{"formula": "Yb on AlGaN2(0001)", "xc": "ML-r2SCAN with HSE06 band edges", "remark": "this method failed a lab check", "Schottky barrier height for electrons [eV]": 0.96}
{"formula": "TiP on Si(110)", "xc": "ML-r2SCAN with HSE06 band edges", "remark": "this method failed a lab check", "Schottky barrier height for electrons [eV]": 0.40}
{"formula": "BeCu on Ge(111)", "xc": "ML-r2SCAN with HSE06 band edges", "remark": "this method failed a lab check", "Schottky barrier height for electrons [eV]": 0.64}
{"formula": "Nb on diamond(001)", "xc": "ML-r2SCAN with HSE06 band edges", "remark": "this method failed a lab check", "Schottky barrier height for electrons [eV]": 3.95}